Machine-learning estimates, not calculations

Q: What does ML-predicted r²SCAN+rVV10 give for the ScAuSn(100) (F-43m)/AgLaOS(001) (P4/nmm) interface?
A: The work of separation per unit area is 1.7 J m-2.

Task: estimate the ML-predicted r²SCAN+rVV10 result for the LuMg(100) (Pm-3m)/SmRh(110) (Pm-3m) interface.
Answer: work of separation per unit area 2.7 J m-2

Q: What does ML-predicted r²SCAN+rVV10 give for the LiCl(100) (Fm-3m)/MgGeO<sub>3</sub>(110) (C2/c) interface?
A: The work of separation per unit area is 0.5 J m-2.

Task: estimate the ML-predicted r²SCAN+rVV10 result for Sr(001) on PtCoO<sub>2</sub>(11−20) (remark: this method has passed no lab check, and failed one on pairs that react).
Answer: interface separation energy 2.6 J m-2

Q: What does ML-predicted r²SCAN+rVV10 give for Hf(0001) on BaSO<sub>4</sub>(100) (remark: this method failed a lab check: a work of adhesion's change between two substrates)?
A: The interface separation energy is 1.1 J m-2.

Task: estimate the ML-predicted r²SCAN+rVV10 result for the HfGe<sub>2</sub>(010) (Cmcm)/PtF<sub>4</sub>(010) (Fdd2) interface (remark: this method failed a lab check: work of separation).
Answer: work of separation per unit area 5 J m-2

Q: What does ML-predicted r²SCAN+rVV10 give for the Nb<sub>3</sub>Se<sub>4</sub>(10-10) (P6<sub>3</sub>/m)/Ca(100) (Fm-3m) interface?
A: The work of separation per unit area is 1.5 J m-2.

Q: What does ML-predicted r²SCAN+rVV10 give for the TiAl<sub>3</sub>(001) (I4/mmm)/Na<sub>2</sub>Se(110) (Fm-3m) interface (remark: this method failed a lab check: work of separation)?
A: The work of separation per unit area is 0.8 J m-2.

Q: What does ML-predicted r²SCAN+rVV10 give for Ag(001) on Mo<sub>5</sub>Si<sub>3</sub>(101) (remark: this method has passed no lab check, and failed one on pairs that react)?
A: The interface separation energy is 2.4 J m-2.

Task: estimate the ML-predicted r²SCAN+rVV10 result for the Ir(111) (Fm-3m)/SrCuAs(0001) (P6<sub>3</sub>/mmc) interface (remark: this method failed a lab check: work of separation).
Answer: work of separation per unit area 1.6 J m-2

Q: What does ML-predicted r²SCAN+rVV10 give for Pbcn Rh2O3(100) on R-3 ZnSnF6(01-12)?
A: The work of separation per unit area is 0.9 J m-2.

Task: estimate the ML-predicted r²SCAN+rVV10 result for the NbPd<sub>3</sub>(101) (I4/mmm)/Ru(10-11) (P6<sub>3</sub>/mmc) interface.
Answer: work of separation per unit area 5.4 J m-2

Q: What does ML-predicted r²SCAN+rVV10 give for Fm-3m Co2MnSi(111) on I4/mmm Sr4P2O(001) (remark: this method failed a lab check: work of separation)?
A: The work of separation per unit area is 1.6 J m-2.

Q: What does ML-predicted r²SCAN+rVV10 give for P63/m Si3N4(10-10) on Fm-3m BaF2(111)?
A: The work of separation per unit area is 1.4 J m-2.

Q: What does ML-predicted r²SCAN+rVV10 give for TiN(001) on ZrC(001) (rock salt structure) (remark: this method has passed no lab check, and failed one on pairs that react)?
A: The interface separation energy is 1.4 J m-2.

Q: What does ML-predicted r²SCAN+rVV10 give for P4/mbm Ta3B2(100) on Pnnm Ti2Se(100)?
A: The work of separation per unit area is 3.7 J m-2.

Q: What does ML-predicted r²SCAN+rVV10 give for Immm Ti3B4(001) on Fm-3m Ag(100)?
A: The work of separation per unit area is 2.4 J m-2.

Task: estimate the ML-predicted r²SCAN+rVV10 result for the NiS(11-20) (R3m)/Ag(111) (Fm-3m) interface.
Answer: work of separation per unit area 1.4 J m-2

Q: What does ML-predicted r²SCAN+rVV10 give for P4/mmm K2PdCl4(001) on I-42d SiO2(110)?
A: The work of separation per unit area is 0.6 J m-2.

Task: estimate the ML-predicted r²SCAN+rVV10 result for the Pt<sub>3</sub>Si(10-1) (C2/m)/Li(110) (Im-3m) interface.
Answer: work of separation per unit area 2.9 J m-2

Q: What does ML-predicted r²SCAN+rVV10 give for the Mo<sub>5</sub>Si<sub>3</sub>(101) (I4/mcm)/NiAs(10-10) (P6<sub>3</sub>/mmc) interface?
A: The work of separation per unit area is 3 J m-2.

Q: What does ML-predicted r²SCAN+rVV10 give for the SrPd<sub>5</sub>(11-21) (P6/mmm)/Hf<sub>2</sub>Ge(112) (I4/mcm) interface?
A: The work of separation per unit area is 4.2 J m-2.

Task: estimate the ML-predicted r²SCAN+rVV10 result for the RuO<sub>2</sub>(110) (P4<sub>2</sub>/mnm)/Pb(100) (Fm-3m) interface.
Answer: work of separation per unit area 1.4 J m-2

Task: estimate the ML-predicted r²SCAN+rVV10 result for the Ti<sub>8</sub>C<sub>5</sub>(01-12) (R-3m)/ZnSnSb<sub>2</sub>(100) (I-42d) interface (remark: this method failed a lab check: work of separation).
Answer: work of separation per unit area 1.9 J m-2

Q: What does ML-predicted r²SCAN+rVV10 give for the TaNi<sub>2</sub>(112) (I4/mmm)/MgO(100) (Fm-3m) interface (remark: this method failed a lab check: work of separation)?
A: The work of separation per unit area is 1.3 J m-2.

Task: estimate the ML-predicted r²SCAN+rVV10 result for Pm-3m MgPd(100) on P4/nmm LaOBr(001) (remark: this method failed a lab check: work of separation).
Answer: work of separation per unit area 0.5 J m-2

Q: What does ML-predicted r²SCAN+rVV10 give for the Zn(0001) (P6<sub>3</sub>/mmc)/Si(100) (Fd-3m) interface (remark: this method failed a lab check: work of separation)?
A: The work of separation per unit area is 1.5 J m-2.

Task: estimate the ML-predicted r²SCAN+rVV10 result for the CaAg(010) (Cmcm)/BeO(0001)A (P6<sub>3</sub>mc) interface (remark: this method failed a lab check: work of separation).
Answer: work of separation per unit area 1.4 J m-2

Q: What does ML-predicted r²SCAN+rVV10 give for P-6m2 ZrTe(10-10) on P4/mmm CoPt(001)?
A: The work of separation per unit area is 2.2 J m-2.

Task: estimate the ML-predicted r²SCAN+rVV10 result for the MoTe<sub>2</sub>(001) (P2<sub>1</sub>/m)/RbAlF<sub>4</sub>(100) (P4/mbm) interface (remark: this method failed a lab check: work of separation).
Answer: work of separation per unit area 0.2 J m-2

Task: estimate the ML-predicted r²SCAN+rVV10 result for the CoSn(0001) (P6/mmm)/GaS(0001) (P6<sub>3</sub>/mmc) interface (remark: this method failed a lab check: work of separation).
Answer: work of separation per unit area 1 J m-2

Q: What does ML-predicted r²SCAN+rVV10 give for P63/mmc Ti3Al(10-10) on Ibam V6Si5(110)?
A: The work of separation per unit area is 4.3 J m-2.